Q: What does ML-r2SCAN+U give for Mg3Ni4O8 (P1)?
A: The electron effective mass m* is 2.8 m₀.

Task: estimate the ML-DFT-r2SCAN result for C13H8O3S (C2/c).
Answer: electron effective mass m* 5.5 m₀

Task: estimate the ML-r2SCAN+rVV10 result for NaLi2AcBi2 (P-3m1).
Answer: electron effective mass m* 0.43 m₀

Q: What does ML-DFT-r2SCAN give for NaAgPuO4 (Imma)?
A: The electron effective mass m* is 6.8 m₀.

Q: What does ML-DFT-r2SCAN give for Nb3Si(NO4)6 (R3)?
A: The electron effective mass m* is 14.6 m₀.

Q: What does ML-r2SCAN+rVV10 give for Na5H15C12BrCl7 (P-1)?
A: The electron effective mass m* is 1.99 m₀.

Q: What does ML-DFT-r2SCAN give for BaSrGeO4 (P2_1)?
A: The electron effective mass m* is 0.44 m₀.

Task: estimate the ML-r2SCAN+rVV10 result for C26H16N6 (C2).
Answer: electron effective mass m* 5.1 m₀

Q: What does ML-DFT-r2SCAN give for CsMgP (P4/nmm)?
A: The electron effective mass m* is 0.35 m₀.

Task: estimate the ML-r2SCAN+rVV10 result for CsRbCdBr4 (P2_1/m).
Answer: electron effective mass m* 0.42 m₀

Q: What does ML-DFT-HSE06 give for Mg3Ni2O7 (Cmc2_1)?
A: The electron effective mass m* is 0.79 m₀.

Task: estimate the ML-r2SCAN+U result for BaSr2MnO5 (I4/mcm).
Answer: electron effective mass m* 11.4 m₀